# Values estimated by a neural network for materials that may not exist (not first-principles results)

With an ML model of a learned potential, we obtain for amorphous Sb88La12 oxynitride with 19% N a density of 5.21 g/cm³.

With an ML model of a learned potential, we obtain for amorphous Si26Ge6Ga68 a density of 4.46 g/cm³.

Calculations on melt-quenched amorphous LaSiON (27.1 at.% La, 14.6 at.% Si, 35 at.% O and 23.3 at.% N) with an ML model of a learned potential yield a density of 5.36 g/cm³.

With an ML model of a learned potential, we obtain for melt-quenched amorphous Se-As-Sb-Te-Ge (28 at.% As, 19 at.% Sb, 19 at.% Te and 5 at.% Ge, balance Se) a density of 5.04 g/cm³.

Calculations on melt-quenched amorphous SiTaON (28 at.% Si, 7.9 at.% Ta, 41 at.% O and 23.1 at.% N) with an ML model of a learned potential yield a density of 3.88 g/cm³.

Calculations on melt-quenched amorphous Te-Sb (26 at.% Sb, balance Te) with an ML model of a learned potential yield a density of 6.09 g/cm³.

Calculations on melt-quenched amorphous YSiON (27.5 at.% Y, 12.4 at.% Si, 48.1 at.% O and 12 at.% N) with an ML model of a learned potential yield a density of 4.54 g/cm³.

Calculations on melt-quenched amorphous Ga-Te-Si (42 at.% Te and 6 at.% Si, balance Ga) with an ML model of a learned potential yield a density of 4.96 g/cm³.

Calculations on melt-quenched amorphous S-Si-Sb-Se (20 at.% Si, 8 at.% Sb and 6 at.% Se, balance S) with an ML model of a learned potential yield a density of 2.28 g/cm³.

With an ML model of a learned potential, we obtain for melt-quenched amorphous Se-As-Si (27 at.% As and 6 at.% Si, balance Se) a density of 4.01 g/cm³.

Calculations on amorphous Ta60Si24La16 oxide with an ML model of a learned potential yield a density of 5.89 g/cm³.

With an ML model of a learned potential, we obtain for melt-quenched amorphous Se-Sb-Si (27 at.% Sb and 14 at.% Si, balance Se) a density of 4.38 g/cm³.

Calculations on melt-quenched amorphous Se-S-Ge (22 at.% S and 8 at.% Ge, balance Se) with an ML model of a learned potential yield a density of 3.58 g/cm³.

With an ML model of a learned potential, we obtain for melt-quenched amorphous SiSrON (28.4 at.% Si, 10 at.% Sr, 51.1 at.% O and 10.5 at.% N) a density of 3.04 g/cm³.

With an ML model of a learned potential, we obtain for melt-quenched amorphous SiScON (24 at.% Si, 14.7 at.% Sc, 44.2 at.% O and 17.2 at.% N) a density of 3.02 g/cm³.

With an ML model of a learned potential, we obtain for melt-quenched amorphous lanthanum silicon aluminum oxide (Si/(La+Si+Al) = 0.38, Al/(La+Si+Al) = 0.2) a density of 4.32 g/cm³.